Machine-learning estimates, not calculations

When tetragonal Hf₂Si (001)/cubic MgSe₂ (100) is calculated with surrogate r2SCAN+rVV10 (remark: this method failed a lab check: work of separation), the work of separation W_sep is 3.55 J/m2.
We ran surrogate r2SCAN+rVV10 on Cmce P(010) on Pnma YScO3(001) and found that its work of separation W_sep is 0.5 J/m2.
We ran surrogate r2SCAN+rVV10 on hexagonal NbSe₂ (0001)/cubic PtSn₂ (110) and found that its work of separation W_sep is 0.67 J/m2.
We ran surrogate r2SCAN+rVV10 on L12 VIr₃ (110)/cubic Cu₃Au (100) and found that its work of separation W_sep is 4.08 J/m2.
When tetragonal TiSb₂ (101)/α-V₃S (110) is calculated with surrogate r2SCAN+rVV10, the work of separation W_sep is 2.3 J/m2.
When AlB2-type YSi₂ (101̄1)/tetragonal MnGa (001) is calculated with surrogate r2SCAN+rVV10, the work of separation W_sep is 2.86 J/m2.
We ran surrogate r2SCAN+rVV10 on cubic YPd₃ (110)/tetragonal KN₃ (100) (remark: this method failed a lab check: work of separation) and found that its work of separation W_sep is 1.03 J/m2.
We ran surrogate r2SCAN+rVV10 on cubic LuRh₂ (110)/cubic MgSe₂ (110) (remark: this method failed a lab check: work of separation) and found that its work of separation W_sep is 2.67 J/m2.
We ran surrogate r2SCAN+rVV10 on orthorhombic SrBi₂Ta₂O₉ (100)/scheelite-type SrZnF₄ (001) and found that its work of separation W_sep is 1.54 J/m2.
We ran surrogate r2SCAN+rVV10 on lithium metasilicate-structured Li₂SiO₃ (100) with a Bi (0001) overlayer (remark: this method failed a lab check: a work of adhesion's change between two substrates) and found that its work of separation W_sep is 0.21 J/m2.
When tetragonal NbAs (101)/L21 Co₂FeAl (111) is calculated with surrogate r2SCAN+rVV10, the work of separation W_sep is 3.63 J/m2.
We ran surrogate r2SCAN+rVV10 on P6/mmm CoSn(10-10) on Fm-3m KCl(100) (remark: this method failed a lab check: work of separation) and found that its work of separation W_sep is 0.37 J/m2.
When cubic Rb₂PtCl₆ (100)/anti-Ruddlesden–Popper Ca₄Bi₂O (001) is calculated with surrogate r2SCAN+rVV10, the work of separation W_sep is 0.3 J/m2.
We ran surrogate r2SCAN+rVV10 on hexagonal YGa₂ (0001)/hexagonal Tb (101̄1) and found that its work of separation W_sep is 2.49 J/m2.
We ran surrogate r2SCAN+rVV10 on WC-type MoP (101̄1)/tetragonal TiH₂ (112) and found that its work of separation W_sep is 3.06 J/m2.
When cubic CdS (110)/rhombohedral BaTiF₆ (011̄2) is calculated with surrogate r2SCAN+rVV10, the work of separation W_sep is 0.37 J/m2.
We ran surrogate r2SCAN+rVV10 on bcc Cr (100)/trigonal CaZn₂As₂ (0001) (remark: this method failed a lab check: work of separation) and found that its work of separation W_sep is 2.06 J/m2.
When I4/mmm In(001) on P63/mmc V2AlC(0001) is calculated with surrogate r2SCAN+rVV10, the work of separation W_sep is 3.03 J/m2.
We ran surrogate r2SCAN+rVV10 on hexagonal Ti₂GaC (101̄0)/C15 ZrW₂ (110) and found that its work of separation W_sep is 3.75 J/m2.
We ran surrogate r2SCAN+rVV10 on tetragonal MnIr (112)/anti-ThCr2Si2-type Gd₂BiO₂ (103) and found that its work of separation W_sep is 2.21 J/m2.
We ran surrogate r2SCAN+rVV10 on P-3m1 CaMg2Bi2(0001) on P-3m1 HfSe2(0001) and found that its work of separation W_sep is 0.39 J/m2.
When P6/mmm YSi2(11-20) on I4/mmm Ba2ZnN2(001) is calculated with surrogate r2SCAN+rVV10 (remark: this method failed a lab check: work of separation), the work of separation W_sep is 0.96 J/m2.
When Fm-3m Ir(100) on P63/mcm Zr5Al3C(10-10) is calculated with surrogate r2SCAN+rVV10, the work of separation W_sep is 6.15 J/m2.
When C15 YNi₂ (100)/A15 Nb₃Te (110) is calculated with surrogate r2SCAN+rVV10, the work of separation W_sep is 3.64 J/m2.